Machine-learning estimates, not calculations

Calculations on substitutional Ca on the Si site paired with the O interstitial at nearest-neighbour distance in β-Si3N4 with ML-estimated HSE06 (remark: shallow levels aren't counted) yield a (+1/0) level measured from the valence band maximum of 0.47 eV. Calculations on a Fe interstitial next to a Na atom at an interstitial site in ferroelectric orthorhombic HfO2 with ML-estimated HSE06 (remark: shallow levels aren't counted) yield a +4/+3 ionization level above the VBM of 1.65 eV. Calculations on O occupying one C site next to one Ge atom in place of a host C atom in 4H-SiC with estimated HSE06 (remark: shallow levels aren't counted) yield a transition level for +2/0 relative to the VBM of 1.91 eV. Calculations on an interstitial Fe atom paired with H at an interstitial site at nearest-neighbour distance in crystalline InGaZnO4, with Ga and Zn ordered in rows with surrogate HSE06 (remark: shallow levels aren't counted) yield a transition level above valence band (+2/+1) of 2.33 eV. Calculations on a nearest-neighbor pair of a Fe_i interstitial and gallium replacing an indium atom in bixbyite In2O3 with ML-predicted HSE06 (remark: shallow levels aren't counted) yield a thermodynamic +2/+1 level above the valence band of 1.98 eV. Calculations on interstitial Be next to interstitial Co in 2H-WSe2 (P63/mmc) with surrogate HSE06 (remark: shallow levels aren't counted) yield a charge transition level (+2/+1) below the conduction band minimum of 0.85 eV. Calculations on a vacancy of Al next to interstitial Na in wurtzite AlN with estimated HSE06 (remark: shallow levels aren't counted) yield a E(-1/-2) − E_VBM of 2.19 eV. With ML-estimated HSE06, we obtain for a nearest-neighbor pair of a Nb_Zr substitution and Fe replacing a Zr atom in monoclinic ZrO2 a binding energy (positive if they attract) (Fe_Zr(0) + Nb_Zr(+1) → Fe_Zr–Nb_Zr(+1)) of 0.11 eV. Calculations on tellurium on the silicon site next to interstitial chromium in diamond cubic Si with estimated HSE06 (remark: shallow levels aren't counted) yield a thermodynamic charge transition level (+1/0) from the valence band of 1.1 eV. With ML-predicted HSE06, we obtain for Cl on Se's site next to interstitial F in zinc-blende ZnSe a charge-neutral pair binding energy of 2.86 eV. Calculations on a complex of a Na atom at an interstitial site and interstitial Na in α-Al2O3 (R-3c) with ML-HSE06 yield a binding energy (positive if they attract) (Na_i(+1) + Na_i(+1) → Na_i–Na_i(+2)) of -0.21 eV. Calculations on a single Ga interstitial paired with substitutional Mo on the Ga site at nearest-neighbour distance in wurtzite GaN (P63mc) with ML-estimated HSE06 (remark: shallow levels aren't counted) yield a transition level above valence band (+2/+1) of 2.09 eV. Calculations on Be replacing a Si atom paired with an In atom occupying a Si site in orthorhombic Si2N2O with ML-estimated HSE06 yield a binding energy of the pair in charge state -3 of -1.35 eV. With estimated HSE06, we obtain for an extra N atom between lattice sites in the first coordination shell of a single H interstitial in wurtzite ZnO (remark: shallow levels aren't counted) a transition level below conduction band (+1/0) of 1.78 eV. Calculations on interstitial C in charge state +2 in MgO (rock-salt) with ML-r2SCAN yield a migration enthalpy of 2.23 eV. With surrogate HSE06, we obtain for Ba substituting for Zr next to Ta substituting for Hf in HfZrO4 (Pc) (an ordered alloy) (remark: shallow levels aren't counted) a transition level above valence band (+2/+1) of 0.6 eV. Calculations on Ti substituting for B immediately neighbouring Na at an interstitial site in BN (F-43m) with ML-HSE06 yield a binding energy, neutral complex from neutral partners of 2.32 eV. With estimated r2SCAN, we obtain for Ga-site Zr with an adjacent Ga vacancy carrying total charge +2 in GaSb (zinc-blende) an energy barrier for diffusion (excluding formation) of 1.86 eV. With surrogate HSE06, we obtain for N on the O site beside Mo on the Ga site in β-Ga2O3 (remark: shallow levels aren't counted) a transition level above valence band (+1/0) of 2.61 eV. With ML-HSE06, we obtain for a Mo_B substitution next to a vacant As site in cubic BAs (F-43m) a binding energy (positive if they attract) (Mo_B(0) + v_As(-1) → Mo_B–v_As(-1)) of 2.93 eV. Calculations on Sc replacing a Si atom paired with an extra, interstitial Li atom in α-quartz SiO2 with estimated HSE06 yield a reaction energy gain for Sc_Si(0) + Li_i(+1) → Sc_Si–Li_i(+1) of 0.57 eV. Calculations on Mg on Al's site next to interstitial H in zinc-blende AlAs with estimated HSE06 (remark: shallow levels aren't counted) yield a 0/-2 ionization level above the VBM of 1.58 eV. With ML-predicted HSE06, we obtain for a single S atom replacing C and an extra N atom between lattice sites side by side in cubic diamond (C) a fixed-charge binding energy (q = +1) of 3.43 eV. With estimated HSE06, we obtain for a single Ni atom replacing Ga directly beside substitutional P on the As site in zinc-blende GaAs a charge-conserving binding energy for Ni_Ga(0) + P_As(0) → Ni_Ga–P_As(0) of 0.08 eV. Calculations on interstitial Cl next to interstitial H in rutile GeO2 with ML-HSE06 yield a binding energy (positive if they attract) (Fermi level at mid-gap) of 0.07 eV. With estimated HSE06, we obtain for a V_Ca vacancy beside substitutional Ge on the Ca sublattice in CaF2 (Fm-3m) (remark: shallow levels aren't counted) a ε(+1/0) above the valence band maximum of 1.23 eV. Calculations on B(Cd) diffusing via V(Cd) in the -1 charge state in CdTe (zinc-blende) with surrogate r2SCAN yield a migration enthalpy of 1.83 eV. With ML-predicted HSE06, we obtain for As on the Ge sublattice with Te on the Ge sublattice as its nearest neighbour in diamond-cubic Ge a binding energy when E_F lies at the valence band's top of -0.86 eV. With estimated r2SCAN, we obtain for Y-site Cu with an adjacent Y vacancy carrying total charge -4 in Y2O3 (Ia-3) (bixbyite) a long-range migration barrier of 2.28 eV. Calculations on C on La's site next to interstitial Be in hexagonal La2O3 with ML-predicted HSE06 (remark: shallow levels aren't counted) yield a transition level above valence band (+4/+3) of 0.24 eV. With ML-HSE06, we obtain for the Hf_Be-Zr_Be pair in wurtzite BeO a binding energy of the pair in charge state +4 of -2.3 eV. Calculations on Hf at a site normally held by Sn and Mg on the Sn sublattice on neighbouring sites in rutile SnO2 (P42/mnm) with ML-HSE06 yield a binding energy for Hf_Sn(0) + Mg_Sn(-1) → Hf_Sn–Mg_Sn(-1) of 0.45 eV.